## amorphous Si64Sc36 oxide
ML-r²SCAN results
remark: a learned potential made the glass
predicted band gap including tail states: 4.31 eV

## rhombohedral CrCo4O8 [R-3m, #166]
ML-r2SCAN+U results
effective mass of electrons: 5.8 m₀

## (131)-oriented orthorhombic BaGa2Te4 surface [Cccm, #66]
ML-r2SCAN+rVV10 results
surface energy: 0.41 J m⁻²

## cubic perovskite PrAlO3
ML-r²SCAN results
total (electronic + ionic) dielectric constant: 34.5

## amorphous Si-Ge-O-N (cation ratio Si:Ge = 62:38, N/(N+O) = 0.22)
ML-r2SCAN+rVV10 results
remark: a learned potential made the glass
mass per unit volume: 3.08 g/cm^3

## monoclinic Ni2Pt2Cu3 [C2/m, #12]
ML-r²SCAN results
enthalpy of formation: -0.07 eV per atom

## LuNbO4 (010) [C2/c] with a P2O5 (100) [Pnma] overlayer
ML-r2SCAN+rVV10 with HSE06 band edges results
barrier height for holes going from P2O5 to LuNbO4: -2.91 eV

## orthorhombic GdCl3 [Pnma, #62]
ML-r²SCAN results
r2SCAN electronic dielectric constant: 3.77

## tetragonal CsAlTe2 [I4/mcm, #140]
ML-r²SCAN results
enthalpy of formation: -1.00 eV per atom

## Sr2Yb4Be3C3N9 [P1], N vacancy
ML-DD-RSH-CAM results
remark: further charges may be stable
(+/0) charge transition level above the VBM: 1.69 eV

## amorphous Sb–Te–Se (20 at.% Sb, 7 at.% Te and 73 at.% Se)
ML-r2SCAN with HSE06's shift results
remark: a learned potential made the glass; this method failed a lab check
predicted Tauc band gap: 1.08 eV

## hexagonal CaCuP [P6_3/mmc, #194], H at an interstitial site
ML-r2SCAN with HSE06 band edges results
remark: further charges may be stable
(0/-) charge transition level above the VBM: 0.00 eV

## hexagonal K2RaH3Pd2 [P6_3mc, #186]
ML-r²SCAN results
ħω_p: 2.50 eV

## (21-34)-oriented rhombohedral Hf18Nb3N14 surface [R-3, #148]
ML-r²SCAN results
surface energy: 2.24 J m⁻²

## hexagonal ordered Si0.5Ge0.5AgB3Te7 [P6_3, #173]
ML-r2SCAN+rVV10 results
predicted band gap: 0.36 eV

## amorphous HfO2/Co3Zr interface, with 7 interfacial O atoms per nm²
ML-r²SCAN results
remark: a learned potential made the glass
unrelaxed W_sep: 3.45 J m⁻²